Provenance: each value below was estimated by a machine-learned model emulating the named method, and none was calculated or measured. Some random noise has been added.

ML-estimated DFT-r2SCAN puts the best-site segregation energy (interface minus semiconductor interior) for an interface between a-TiO$_{2}$ and Ge(001) containing the vanadium interstitial (remark: an idealized interface; a learned potential made the glass) at -4.3 eV.
Property: dopant segregation energy (best interface site relative to the semiconductor interior, negative if the interface is preferred); system: one Al atom in an interstitial position at the interface of YGa$_{2}$ (relaxed from COD 1523117) on Si(001) (remark: an idealized interface); ML-estimated DFT-r2SCAN value: -2.21 eV.
Within ML-estimated DFT-r2SCAN, the dopant segregation energy for a single Pd interstitial at the Si(111) face beneath a layer of Pt$_{2}$Si (ThH2 type) (remark: an idealized interface) comes to -1.1 eV.
With exchange and correlation described by ML-estimated DFT-r2SCAN, the segregation energy per dopant atom for the a-La$_{0.6}$Sc$_{0.4}$O$_{1.5}$/SiGe(001) heterointerface hosting a substitutional Zn atom (remark: an idealized interface; a learned potential made the glass) is -0.31 eV.
System: substitutional In on the Si site where BaGe meets Si(001) (remark: an idealized interface); functional: ML-estimated DFT-r2SCAN; interfacial segregation energy: about -1.95 eV.
